This document contains no calculations or measurements, only machine-learned estimates of what each named method would give. Some random noise has been added.

Density functional theory with surrogate HSE puts the pair binding energy (energy released on pairing) for neutral pair from neutral constituents for Mn on Y's site next to N on O's site in cubic Y2O3 (Ia-3) at about 1.91 eV.
Note on the CoAl(110)-on-MgO(001) (rock salt type) interface carrying oxygen at 0.60 monolayer coverage (remark: this method failed a lab check: a work of adhesion's change between two substrates): relaxed adhesion energy (work per area to split the interface, minimized over which surface keeps the impurity) with surrogate r2SCAN+rVV10 is 1.7 J/m².
The surrogate r2SCAN+rVV10 number for the work of separation (relaxed separated slabs minus the joined interface, per unit area, with the impurity on its preferred side) of the Pd(001)/MoO2(100) (tugarinovite type) interface after the addition of chlorine at a dose of 1.3e15 cm^-2 (remark: this method has passed no lab check, and failed one on pairs that react) is 2.16 J/m².
Surrogate HSE | a complex of the calcium-on-W substitution and the aluminum adatom at nearest-neighbour separation in 1L-WSe2 (remark: all defects neutral) | pairwise binding energy | 2.1 eV
The relaxed adhesion energy (work per area to split the interface, minimized over which surface keeps the impurity) for Cr(110) in contact with KCl(110) (rock salt type) across an interface containing carbon at 10.0 atoms per nm² (remark: not checked against measurements), according to surrogate r²SCAN, is 0.3 J/m².
System: substitutional In on the Si site paired with interstitial B in zinc-blende Si0.5Ge0.5 (ordered alloy phase); functional: surrogate HSE; binding energy (positive if they attract) (between neutral defects): 1.3 eV.
Within the surrogate HSE approximation, the E_bind (energy released on pairing) for neutral defects for Al in an interstitial position paired with a substitutional Be impurity at the Zn site in wurtzite ZnO takes the value about 1.09 eV.
The table lists the surrogate r2SCAN+rVV10 relaxed separation energy per unit area for a film of Pt(111) on Al2O3(0001) (corundum structure) with 1/2 ML of hydrogen at the interface (remark: this method failed a lab check: a work of adhesion's change between two substrates) as about 1.64 J/m².
[surrogate HSE] The complex binding energy (positive = bound) for neutral pair from neutral constituents for P substituting for N paired with the Cr interstitial (P_N–Cr_i) in beta-trisilicon tetranitride is 1.0 eV.
For reference, the surrogate HSE binding energy (positive if they attract) (between neutral defects) for interstitial H next to interstitial Pd in ZnTe (F-43m) is 1.54 eV.
Modelling WC on Si(111) with interstitial niobium at the interface (remark: an idealized interface) with surrogate r²SCAN, one finds that the bulk-to-interface transfer energy (dopant energy at the best interface site minus that in the semiconductor) is -2.5 eV.
In the surrogate r²SCAN description of TiN(001) bonded to WB(112) (α-MoB type) with 9.1 atoms/nm² of zirconium in between (remark: not checked against measurements), the relaxed adhesion energy (work per area to split the interface, minimized over which surface keeps the impurity) is 1.9 J/m².
Modelling substitutional germanium on the Si site at the interface of Cr on Si(111) (remark: an idealized interface) with surrogate r²SCAN, one finds that the minimum segregation energy (interface minus semiconductor interior, at the most favourable site) is -0.07 eV.
Note on a C-on-O substitution complexed with a Cu interstitial in alpha-quartz silicon dioxide (P3221, #154): pairing energy (neutral pair from neutral constituents, positive = bound) with surrogate HSE is 5.0 eV.
When the La(001)/YF3(010) (β-YF3 type) junction incorporating 6.0 atoms/nm² of chlorine (remark: this method failed a lab check: a work of adhesion's change between two substrates) is treated with surrogate r2SCAN+rVV10, the film-substrate work of separation (including relaxation, with the impurity remaining on the surface where it is more stable) is 0.65 J/m².
